ML-r2SCAN predicts that YAl2O4(OH) (space group P31) has a conduction-band effective mass of 0.57 m0.
ML-r2SCAN+rVV10 gives Ba3Al4B2Se12 (space group I422) a conduction-band effective mass of 0.68 m0.
ML-r2SCAN predicts that Ba3La4Zr2RuPb3O20 (space group R-3c) has a conduction-band effective mass of 2.21 m0.
ML-r2SCAN+rVV10 predicts that Tl2GeSbPbS7 (space group C2/c) has a conduction-band effective mass of 0.87 m0.
ML-r2SCAN predicts that CuHgO2 (space group I41/a) has a conduction-band effective mass of 1.33 m0.
ML-r2SCAN gives LiGd4CuO8 (space group Cmmm) a conduction-band effective mass of 1.48 m0.
ML-r2SCAN+rVV10 gives Rb2AgVSe4 (space group P-42m) a conduction-band effective mass of 3.7 m0.
ML-r2SCAN+rVV10 gives RbNbSe3 (space group Cmc21) a conduction-band effective mass of 0.77 m0.